Formula & Space group & Case & Method & Result \\
\hline
IrAu$_5$Pd$_6$ & Cmmm, #65 & - & ML-DFT-r2SCAN & rms Fermi velocity 3.86 ×10⁵ m/s \\
Mn3Al7O13Cl & R3c & - & ML-r²SCAN+U & magnon bandwidth 6.7 meV \\
C$_{12}$H$_{10}$Cl$_3$N$_2$Hg & P$\bar{1}$, #2 & (001) surface plane, from the bulk band edges & ML-DFT-HSE06 & electron affinity 3.69 eV \\
YSbSe$_3$ & R3m, #160 & neutral vacancy on the Se sublattice, selenium-rich environment & ML-r²SCAN+rVV10 & unrelaxed formation energy 2.76 eV \\
Zr$_2$CuK$_2$Cs$_4$O$_8$ & P4$_2$/mnm, #136 & - & ML-r²SCAN and HSE06 & ionic permittivity 7.2 \\
ZnSrBaSbAs & Cmc2$_1$, #36 & absolute temperature 300 K & ML-r²SCAN+rVV10 & frequency below which heat is carried (90%) 97 cm-1 \\
BaCaTi4P6 & P-3m1 & - & ML-DFT-r2SCAN & Poisson ratio 0.235 \\
junction between AlGaP (Al fraction 0.0625) and InAlP (In fraction 0.875), pseudomorphic on InP(001) & - & - & ML-HSE06+SOC & predicted second layer's gap 1.60 eV \\